# Surrogate-model predictions for known or invented materials (not first-principles results)

With ML-r2SCAN+rVV10, we obtain for Ce₇AuSb₂O₂ (space group R3m) an estimated VBM–CBM gap of 0.00 eV.
With ML-r2SCAN meta-GGA, we obtain for orthorhombic Ca$_5$GeP$_2$ (space group No. 63) an estimated VBM–CBM gap of 0.04 eV.
With ML-r2SCAN meta-GGA, we obtain for tetragonal Au$_2$GaLaSi (space group No. 129) an estimated VBM–CBM gap of 0.00 eV.
Calculations on triclinic F$_2$O$_4$SnV$_2$ (space group No. 2) with ML-r2SCAN+U yield an estimated VBM–CBM gap of 1.23 eV.
Calculations on orthorhombic Au$_2$Pd$_3$Zr (space group No. 65) with ML-r2SCAN meta-GGA yield an estimated VBM–CBM gap of 0.00 eV.
With ML-r2SCAN meta-GGA, we obtain for monoclinic Ag$_5$Fe$_6$Ho$_5$Pt$_2$Zn$_6$ (space group No. 10) (remark: 4f levels left out) an estimated VBM–CBM gap of 0.00 eV.
Calculations on ZnNi4O5 (space group P21) with ML-r2SCAN+U yield an estimated VBM–CBM gap of 2.48 eV.
With ML-r2SCAN+U, we obtain for monoclinic Al$_2$AsBa$_2$HO$_{13}$Si$_3$ (space group No. 11) an estimated VBM–CBM gap of 4.88 eV.
With ML-DFT (PBEsol), we obtain for tetragonal BGeNb$_4$ (space group No. 124) an estimated VBM–CBM gap of 0.00 eV.
With ML-r2SCAN+D4, we obtain for triclinic K$_4$Ge(C$_6$H$_4$O$_2$P)(C$_6$H$_4$O$_3$P)$_3$·4H$_2$O (space group No. 1) an estimated VBM–CBM gap of 3.92 eV.
With ML-r2SCAN meta-GGA, we obtain for Ba2Sc5Mn3InS13 (space group Cmcm) an estimated VBM–CBM gap of 0.61 eV.
Calculations on cubic InPt$_4$Sr (space group No. 216) with ML-r2SCAN meta-GGA yield an estimated VBM–CBM gap of 0.00 eV.
With ML-r2SCAN meta-GGA, we obtain for triclinic Ca$_{13}$Ru$_2$ (space group No. 2) an estimated VBM–CBM gap of 0.00 eV.
Calculations on orthorhombic As$_2$CsKLi$_4$ (space group No. 25) with ML-r2SCAN+rVV10 yield an estimated VBM–CBM gap of 0.99 eV.
With ML-r2SCAN meta-GGA, we obtain for orthorhombic NaNiS$_3$Sm (space group No. 63) (remark: 4f levels left out) an estimated VBM–CBM gap of 0.61 eV.
Calculations on Sr2Zr4InSn3 (space group P-4m2) with ML-r2SCAN meta-GGA yield an estimated VBM–CBM gap of 0.00 eV.
Calculations on Ag2Ga3As4 (space group P-4m2) with ML-r2SCAN meta-GGA yield an estimated VBM–CBM gap of 0.00 eV.
Calculations on tetragonal Ca$_2$IrO$_4$ (space group No. 142) with ML-r2SCAN meta-GGA yield an estimated VBM–CBM gap of 0.00 eV.
Calculations on tetragonal PbSe$_4$Sr$_3$ (space group No. 129) with ML-r2SCAN+rVV10 yield an estimated VBM–CBM gap of 1.58 eV.
Calculations on orthorhombic S$_4$Th$_6$Zn (space group No. 63) with ML-r2SCAN meta-GGA yield an estimated VBM–CBM gap of 0.00 eV.
Calculations on triclinic C$_{10}$H$_{11}$CoBrO$_8$ (space group No. 2) with ML-r2SCAN+rVV10 yield an estimated VBM–CBM gap of 1.61 eV.
With ML-r2SCAN meta-GGA, we obtain for monoclinic Al$_2$La$_3$Sn$_4$ (space group No. 12) an estimated VBM–CBM gap of 0.00 eV.
With ML-r2SCAN+U, we obtain for orthorhombic LiMoO$_8$Sb$_2$ (space group No. 65) an estimated VBM–CBM gap of 1.41 eV.
With ML-r2SCAN meta-GGA, we obtain for CaZnO2 (space group I-42d) an estimated VBM–CBM gap of 2.53 eV.